Machine-learning estimates, not calculations

cubic Sc3InN(111) deposited on trigonal TiSe2(0001)
functional: estimated r²SCAN+rVV10
work of separation: 2.02 J/m2

fcc Pt(100) deposited on pyrite-type CuS2(100)
functional: estimated r²SCAN+rVV10
work of separation: 2.36 J/m2

I4/mcm Ta2Si(112) on Im-3m Li(111)
functional: estimated r²SCAN+rVV10
work of separation: 2.32 J/m2

tetragonal MoSi2(001) deposited on orthorhombic CaSO4(010)
functional: estimated r²SCAN+rVV10
remark: this method failed a lab check: work of separation
work of separation: 0.47 J/m2

rhombohedral MoB2(10-11) deposited on monoclinic BiSe2(100)
functional: estimated r²SCAN+rVV10
remark: this method failed a lab check: work of separation
work of separation: 2.67 J/m2

tetragonal V8N(100) deposited on hexagonal YCu5(0001)
functional: estimated r²SCAN+rVV10
work of separation: 3.82 J/m2

Sc(0001) on a Na2O(111) substrate
functional: estimated r²SCAN+rVV10
remark: this method failed a lab check: a work of adhesion's change between two substrates
work of separation: 0.6 J/m2

Pm-3m NiAl(111) on P-6m2 TaN(10-11)
functional: estimated r²SCAN+rVV10
work of separation: 4.02 J/m2

Zn(0001) on a VB(111) substrate
functional: estimated r²SCAN+rVV10
remark: this method has passed no lab check, and failed one on pairs that react
work of separation: 2.5 J/m2

P63/mmc YCuO2(10-10) on P4/ncc Sr3SiO5(100)
functional: estimated r²SCAN+rVV10
work of separation: 0.78 J/m2

hexagonal SrAg5(11-21) deposited on orthorhombic AlGaN2(100) [wurtzite (11-20)]
functional: estimated r²SCAN+rVV10
remark: this method failed a lab check: work of separation
work of separation: 1.42 J/m2

trigonal Co2AlSi2(0001) deposited on rhombohedral RbHoO2(10-14)
functional: estimated r²SCAN+rVV10
remark: this method failed a lab check: work of separation
work of separation: 1.06 J/m2